These calculated values have been blurred a little, so none is exact.

Evaluating the energy for Al-site substitution in the In0.5Al0.5P interior with respect to the main interfacial site for Sc in place of Al, Ga or In at the interface of In0.5Al0.5P on In0.5Ga0.5P(001) (1.55×10¹⁴ per cm²) with approximate HSE gives about 0.05 eV.
For a sulfur-on-phosphorus substitution complexed with a nitrogen-on-phosphorus substitution in InP, approximate HSE gives the pairing energy (positive if bound) for neutral defects as 0.33 eV.
For a vacant oxygen site complexed with a magnesium-on-zirconium substitution in monoclinic ZrO2 (P2_1/c), the E_rel (lowest found at r = 4.31 Å, q = 0, zero at the nearest pair) at the approximate r²SCAN level of theory is 0.9 eV.
What does approximate PBE0 give for the (1+/0) level relative to the valence band maximum of a copper-on-zinc substitution complexed with an aluminum-on-zinc substitution in ZnO? about 2.8 eV.
Result for monoclinic Y2SiO5(11-1)/monoclinic Al2Ge2O7(100), approximate r²SCAN+rVV10 with HSE06 band edges level, CBO (Y2SiO5 relative to Al2Ge2O7): about 2.1 eV.
The approximate r²SCAN number for the three-dimensional migration energy of vacancy-assisted diffusion of substitutional selenium on arsenic sites in GaAs (q=-2) is 2.94 eV.
Result for interstitial hydrogen complexed with a carbon-on-oxygen substitution in alpha-Al2O3 (R-3c), approximate HSE level, (1+/0) level relative to the valence band maximum: 2.62 eV.
System: substitutional indium complexed with substitutional gallium in Si; functional: approximate HSE; (0/1-) level's depth below the conduction band minimum: about 0.54 eV.
